# Predictions of a model fitted to DFT for possibly hypothetical materials

ML-DFT (r2SCAN) gives Al2WO6 (No. 60) a bulk elastic modulus of 235 GPa.
ML-DFT (r2SCAN) gives Na4ZnFe2PbO8 (No. 12) a ΔE_f of -1.6 eV/atom.
ML-r2SCAN with hybrid band edges predicts that GaN with an amorphous Mg0.8Ti0.2O1.03N0.11 overlayer (remark: a learned potential made the glass; this method failed a lab check) has a conduction band offset (Mg0.8Ti0.2O1.03N0.11 relative to GaN) of 1.1 eV.
ML-r2SCAN with HSE06's shift predicts that melt-quenched amorphous Te71Ge24S5 (remark: a learned potential made the glass; this method failed a lab check) has a predicted E_g (Tauc) of 0.6 eV.